# Approximate values from a learned model for real and hypothetical materials (not first-principles results)

ML-r2SCAN run on Ac3VO7 (P63) finished: Young's modulus of elasticity = 103 GPa
ML-r2SCAN shifted to the HSE06 gap run on SrCuScTe3 (Pnma) finished: n(589 nm) = 3.6
ML-r2SCAN run on MgZnSb (P-6m2) finished: spectral reflectance R(λ) at 633 nm = 54 %
ML-r2SCAN run on strontium scandate (SrSc2O4) (Cmcm), at a temperature of 300 K finished: median free path ℓ of the phonons that carry heat = 27 nm
ML-r2SCAN+rVV10 run on ZnCd2SeTe2 (Imm2) finished: Young's modulus of elasticity = 45 GPa
ML-r2SCAN run on SrZnSn5 (R3m) finished: bandgap calculated with spin–orbit coupling (SOC) = 0.0 eV
ML-r2SCAN+rVV10 with HSE06 band edges run on cubic HfW2(110) contact on cubic MgS(100) (remark: this method failed a lab check) finished: hole injection barrier = 3.0 eV
ML-r2SCAN run on Zn2Ti3O8 (Pmn2_1) finished: largest frequency gap in the phonon band structure = 1 cm-1